compound	symmetry	theory	zero point energy [meV/atom]
InH2SbO3	Pna21	ML-DFT (r2SCAN)	119